Estimated by a model fitted to DFT

## Zr2Si(101) on a RbDyO2(10-14) substrate
estimated r²SCAN+rVV10 results
remark: this method failed a lab check: work of separation
separation work: 1.43 J m-2

## Fm-3m Ni(110) on I-42d CdGeAs2(101)
estimated r²SCAN+rVV10 results
remark: this method failed a lab check: work of separation
separation work: 2.74 J m-2

## Si(111) on an InI(001) substrate
estimated r²SCAN+rVV10 results
separation work: 1.12 J m-2

## CrSb(0001) on a NbSe3(001) substrate
estimated r²SCAN+rVV10 results
separation work: 1.29 J m-2

## Nb3Sn(100) on a MnS(100) substrate
estimated r²SCAN+rVV10 results
remark: this method failed a lab check: work of separation
separation work: 1.97 J m-2

## Mo2GaC(10-12) on a TiO2(100) [P4_2/mnm] substrate
estimated r²SCAN+rVV10 results
remark: this method failed a lab check: work of separation
separation work: 1.5 J m-2

## W5Si3(110) on a ZrSiSe(001) substrate
estimated r²SCAN+rVV10 results
separation work: 1.11 J m-2

## BaHBr(001) on a LiF(100) substrate
estimated r²SCAN+rVV10 results
separation work: 0.2 J m-2

## Cu(111) on a Cs2P3(100) substrate
estimated r²SCAN+rVV10 results
remark: this method failed a lab check: work of separation
separation work: 0.91 J m-2

## Ti6Ge5(011) on a Zn(10-10) substrate
estimated r²SCAN+rVV10 results
separation work: 2.57 J m-2

## Sb2Te(0001) on a Ni3Se2(01-12) substrate
estimated r²SCAN+rVV10 results
separation work: 0.33 J m-2

## YGe3(010) on a CuSe2(101) substrate
estimated r²SCAN+rVV10 results
separation work: 2.58 J m-2

## P4/mbm YB4(110) on P63/mmc NiSb(0001)
estimated r²SCAN+rVV10 results
separation work: 3.47 J m-2

## Ga(001) on a Gd2BiO2(103) substrate
estimated r²SCAN+rVV10 results
separation work: 1.07 J m-2

## YCu5(11-21) on a V3S(100) substrate
estimated r²SCAN+rVV10 results
separation work: 2.97 J m-2

## ZnO2H2(001) on a LiRhO2(0001) substrate
estimated r²SCAN+rVV10 results
separation work: 1.06 J m-2

## Tl(0001) deposited on Hf-terminated HfB2(0001)
estimated r²SCAN+rVV10 results
remark: this method has passed no lab check, and failed one on pairs that react
ideal work of separation (W_sep): 2.36 J m-2

## Ti(0001) on an YP(100) substrate
estimated r²SCAN+rVV10 results
separation work: 2.47 J m-2

## P63/mmc Ru(0001) on Pnnm FeSe2(010)
estimated r²SCAN+rVV10 results
remark: this method failed a lab check: work of separation
separation work: 2.49 J m-2

## BaBr2(001) on a SbI3(01-12) substrate
estimated r²SCAN+rVV10 results
separation work: 0.25 J m-2

## NbPd3(101) on a BaAgP(0001) substrate
estimated r²SCAN+rVV10 results
remark: this method failed a lab check: work of separation
separation work: 1.22 J m-2

## TaC(100) on a Dy(10-10) substrate
estimated r²SCAN+rVV10 results
separation work: 2.61 J m-2

## TaB2(0001) on an YbIn(100) substrate
estimated r²SCAN+rVV10 results
separation work: 3.5 J m-2

## NdZn(100) on a ZrPtGe(100) substrate
estimated r²SCAN+rVV10 results
separation work: 3.18 J m-2

## TiH2(101) on a TaIr3(100) substrate
estimated r²SCAN+rVV10 results
separation work: 4.35 J m-2

## Pd3Te2(010) on a NiSb2(010) substrate
estimated r²SCAN+rVV10 results
separation work: 1.71 J m-2

## CoAl(110) on a CuGaS2(101) substrate
estimated r²SCAN+rVV10 results
remark: this method failed a lab check: work of separation
separation work: 1.56 J m-2

## P-6m2 WN(10-10) on Pbcn V2C(110)
estimated r²SCAN+rVV10 results
separation work: 3.79 J m-2

## Pm-3m CuAu3(111) on P63/mmc Ru(10-11)
estimated r²SCAN+rVV10 results
separation work: 3.56 J m-2

## Ru(0001) on a Mo3Si(110) substrate
estimated r²SCAN+rVV10 results
separation work: 5.14 J m-2

## NbSe2(0001) on an AgAlSe2(101) substrate
estimated r²SCAN+rVV10 results
remark: this method failed a lab check: work of separation
separation work: 0.33 J m-2

## R-3c Ga2O3(0001) on Immm CsS(010)
estimated r²SCAN+rVV10 results
separation work: 1.03 J m-2